These calculated values have been blurred a little, so none is exact

According to approximate HSE06, Y occupying one Zr site and substitutional C on the O site on neighbouring sites in monoclinic ZrO2 has a -1/-3 thermodynamic level (from VBM) of 3.43 eV. According to approximate HSE06, a complex of an empty Al lattice site and the F-on-O substitution at nearest-neighbour separation in α-Al2O3 (remark: F_O–v_Al(+3) can rearrange into a lower defect; the host may rearrange around F_O–v_Al(+3); the host may rearrange around F_O–v_Al(+2)) has a E(+3/+2) − E_VBM of 0.31 eV. At the approximate HSE06 level, the 1NN complex of substitutional Ge on the Si site with an extra N atom between lattice sites in diamond cubic Si in Fd-3m shows a 0/-1 charge-state transition energy above the VBM of 1.06 eV. According to approximate HSE06, a C_O substitution paired with strontium on the hafnium site in Hf0.5Zr0.5O2 in hafnia's polar orthorhombic form, with Hf and Zr in alternate (001) planes has a ε(-2/-3) referenced to the valence band edge of 3.92 eV. At the approximate HSE06 level, Al substituting for Ge adjacent to Al on the Ge sublattice in rutile GeO2 in P42/mnm shows a -1/-2 level relative to the VBM of 0.79 eV. At the approximate HSE06 level, a vacancy on the La site paired with a H atom at an interstitial site in A-type La2O3 shows a -2/-4 level relative to the VBM of 4.12 eV. At the approximate HSE06 level, the H interstitial in the first coordination shell of substitutional Si on the Ga site in In0.5Ga0.5As, with In and Ga in alternate (001) planes (the real alloy is mostly random) (remark: Si_Ga–H_i(+2) can rearrange into a lower defect) shows a transition level above valence band (+2/0) of 0.16 eV. At the approximate HSE06 level, C on O's site next to Mg on Hf's site in monoclinic HfO2 in P21/c shows a +1/0 thermodynamic level (from VBM) of 3.66 eV. According to approximate HSE06, interstitial N beside substitutional Hf on the Al sublattice in wurtzite AlN in P63mc has a location of ε(+1/0) above the valence band edge of 1.91 eV.